Estimated by a model fitted to DFT

Compound; Space group; Case; Method; Remark; Result
monoclinic HfO2; -; complex of Lu at a Hf site and a Mn interstitial; ML-predicted HSE06; shallow levels aren't counted; +4/+3 level, VBM-referenced 0.89 eV
4H-SiC; P63mc; Cu on C's site next to interstitial Co; estimated HSE06; shallow levels aren't counted; depth of the +1/0 level below the CBM 2.17 eV